Output of a DFT surrogate (not calculations).

## amorphous SbTeSe (atomic ratio Sb:Te:Se = 51:34:15)
ML-r2SCAN+rVV10 results
remark: a learned potential made the glass
formation energy E_f: 0.0 eV atom⁻¹

## amorphous Ta–Ga–O–N (28.9 at.% Ta, 3.6 at.% Ga, 47.3 at.% O and 20.3 at.% N)
ML-r2SCAN+rVV10 results
remark: a learned potential made the glass
formation energy E_f: -2.4 eV atom⁻¹

## amorphous Si–Al–P–O (19.4 at.% Si, 9.2 at.% Al, 5.4 at.% P and 66 at.% O)
ML-r2SCAN+rVV10 results
remark: a learned potential made the glass
formation energy E_f: -2.9 eV atom⁻¹

## amorphous Ti73Si19Co8 oxynitride with 35% N
ML-r2SCAN+rVV10 results
remark: a learned potential made the glass
formation energy E_f: -2.5 eV atom⁻¹

## amorphous Na84Sr16 oxide
ML-r2SCAN+rVV10 results
remark: a learned potential made the glass
formation energy E_f: -1.7 eV atom⁻¹

## amorphous B–Si–Y–O (28.2 at.% B, 6.6 at.% Si, 3.9 at.% Y and 61.3 at.% O)
ML-r2SCAN+rVV10 results
remark: a learned potential made the glass
formation energy E_f: -2.8 eV atom⁻¹

## amorphous Al–Ba–Si–O–N (27.7 at.% Al, 15.5 at.% Ba, 2.3 at.% Si, 40.4 at.% O and 14.2 at.% N)
ML-r2SCAN+rVV10 results
remark: a learned potential made the glass
formation energy E_f: -2.7 eV atom⁻¹

## amorphous SiC:H (7 at.% Si, 52 at.% C and 41 at.% H, ρ = 2.459 g/cm³)
ML-r2SCAN+rVV10 results
remark: a learned potential made the glass
formation energy E_f: 0.3 eV atom⁻¹

## HfCuYB glass (atomic ratio Hf:Cu:Y:B = 39:33:20:8)
ML-r2SCAN results
remark: a learned potential made the glass
formation energy E_f: -0.1 eV atom⁻¹

## amorphous S38La36Si26 oxide
ML-r2SCAN+rVV10 results
remark: a learned potential made the glass
formation energy E_f: -2.9 eV atom⁻¹

## amorphous GeSbTeSe (atomic ratio Ge:Sb:Te:Se = 22:26:20:32)
ML-r2SCAN+rVV10 results
remark: a learned potential made the glass
formation energy E_f: -0.1 eV atom⁻¹

## amorphous Zr–Ga–Zn–O (15.2 at.% Zr, 14 at.% Ga, 9.7 at.% Zn and 61.1 at.% O)
ML-r2SCAN+rVV10 results
remark: a learned potential made the glass
formation energy E_f: -2.6 eV atom⁻¹

## amorphous Al–W–O (18.1 at.% Al, 13.7 at.% W and 68.2 at.% O)
ML-r2SCAN+rVV10 results
remark: a learned potential made the glass
formation energy E_f: -2.7 eV atom⁻¹

## amorphous W–Zn–Sn–Ga–O (10.2 at.% W, 9.9 at.% Zn, 9.2 at.% Sn, 4.8 at.% Ga and 66 at.% O)
ML-r2SCAN+rVV10 results
remark: a learned potential made the glass
formation energy E_f: -1.9 eV atom⁻¹

## amorphous Hf–W–Y–O (14.6 at.% Hf, 12 at.% W, 3.3 at.% Y and 70.1 at.% O)
ML-r2SCAN+rVV10 results
remark: a learned potential made the glass
formation energy E_f: -3.0 eV atom⁻¹

## amorphous Si–Ti–O–N (36.2 at.% Si, 2.3 at.% Ti, 30.8 at.% O and 30.8 at.% N)
ML-r2SCAN+rVV10 results
remark: a learned potential made the glass
formation energy E_f: -1.9 eV atom⁻¹

## amorphous Si–Ti–O–N (28.1 at.% Si, 9.4 at.% Ti, 37.5 at.% O and 25 at.% N)
ML-r2SCAN+rVV10 results
remark: a learned potential made the glass
formation energy E_f: -2.2 eV atom⁻¹

## FeCoAlB glass (atomic ratio Fe:Co:Al:B = 60:12:9:19)
ML-r2SCAN results
remark: a learned potential made the glass
formation energy E_f: 0.0 eV atom⁻¹

## amorphous Al48Sn47Ag5 oxide
ML-r2SCAN+rVV10 results
remark: a learned potential made the glass
formation energy E_f: -2.4 eV atom⁻¹

## amorphous Zr–Hf–O–N (31.2 at.% Zr, 3.9 at.% Hf, 54.5 at.% O and 10.4 at.% N)
ML-r2SCAN+rVV10 results
remark: a learned potential made the glass
formation energy E_f: -3.3 eV atom⁻¹

## amorphous Ge24S39Se18Te19
ML-r2SCAN+rVV10 results
remark: a learned potential made the glass
formation energy E_f: -0.2 eV atom⁻¹

## amorphous Ag13Si9Te73S5
ML-r2SCAN+rVV10 results
remark: a learned potential made the glass
formation energy E_f: 0.0 eV atom⁻¹

## amorphous ScTeSeS (atomic ratio Sc:Te:Se:S = 45:14:33:8)
ML-r2SCAN+rVV10 results
remark: a learned potential made the glass
formation energy E_f: -1.5 eV atom⁻¹

## amorphous Sb15Zr8Se77
ML-r2SCAN+rVV10 results
remark: a learned potential made the glass
formation energy E_f: -0.2 eV atom⁻¹